an ML model of the study of a defect (r²SCAN, against HSE06's band edges) predicts that K on Ga's site in GaP in P63mc (remark: further charges may be stable) has a defect's formation energy in mid-gap, under the growth that favours it of 3.82 eV.
ML-r²SCAN with HSE06 band edges gives Mg on Pr's site in LiPrO2 in P21/c (in the growth that favours it most) (remark: further charges may be stable) a formation energy with Fermi level in mid gap of 0.78 eV.
an ML model of the study of a defect (r²SCAN, against HSE06's band edges) predicts that carbon at an interstitial site in Ba₂Cu₃VS₆ in C2/c, no. 15 (remark: further charges may be stable) has a defect's formation energy in mid-gap, under the growth that favours it of 3.38 eV.
ML-r²SCAN+rVV10 with HSE06 band edges predicts that F on S's site in InSiS3 in C2/m (in the growth that favours it most) (remark: further charges may be stable) has a formation energy with Fermi level in mid gap of 0.47 eV.
an ML model of the study of a defect (r²SCAN, against HSE06's band edges) gives nitrogen at the phosphorus position in ordered In₀.₇₅Ga₀.₂₅P in P-43m, no. 215 (remark: further charges may be stable) a defect's formation energy in mid-gap, under the growth that favours it of 1.59 eV.
ML-r²SCAN with HSE06 band edges gives tin at the bismuth position in mullite-type Bi₂Al₄O₉ (in the growth that favours it most) (remark: further charges may be stable) a formation energy with Fermi level in mid gap of 1.52 eV.
ML-r²SCAN with HSE06 band edges gives N on P's site in NaP in P212121 (in the growth that favours it most) (remark: further charges may be stable) a formation energy with Fermi level in mid gap of 1.79 eV.
ML-r²SCAN+rVV10 with HSE06 band edges gives magnesium at the gallium position in silver gallium telluride in I-42d, no. 122 (in the growth that favours it most) (remark: further charges may be stable) a formation energy with Fermi level in mid gap of 0.15 eV.
ML-r²SCAN with HSE06 band edges gives La on Ca's site in Ca2SiO4 in P21/c (in the growth that favours it most) (remark: further charges may be stable) a formation energy with Fermi level in mid gap of -0.57 eV.
an ML model of the study of a defect (r²SCAN+rVV10, against HSE06's band edges) predicts that interstitial H in InAl3Sb4 in Pmm2 (remark: further charges may be stable) has a defect's formation energy in mid-gap, under the growth that favours it of 1.52 eV.
ML-r²SCAN+rVV10 with HSE06 band edges gives a zinc-on-phosphorus antisite in CaZn₂P₂ in P-3m1, no. 164 (in the growth that favours it most) (remark: further charges may be stable) a formation energy with Fermi level in mid gap of 2.25 eV.
an ML model of the study of a defect (r²SCAN, against HSE06's band edges) gives silicon at the sulfur position in PSN₉ in Pm, no. 6 (remark: further charges may be stable) a defect's formation energy in mid-gap, under the growth that favours it of 3.06 eV.
ML-r²SCAN with HSE06 band edges predicts that interstitial Si in SiC in P63mc (in the growth that favours it most) (remark: further charges may be stable) has a formation energy with Fermi level in mid gap of 8.00 eV.
ML-r²SCAN with HSE06 band edges gives selenium at the calcium position in Ca₅Si₂N₆ in C2/m, no. 12 (in the growth that favours it most) (remark: further charges may be stable) a formation energy with Fermi level in mid gap of 3.23 eV.
an ML model of the study of a defect (r²SCAN, against HSE06's band edges) gives interstitial Ag in C16H17ClO in P-1 (remark: further charges may be stable) a defect's formation energy in mid-gap, under the growth that favours it of 1.96 eV.
ML-r²SCAN+rVV10 with HSE06 band edges predicts that Cl on S's site in TlNdS2 in R-3m (in the growth that favours it most) (remark: further charges may be stable) has a formation energy with Fermi level in mid gap of 0.76 eV.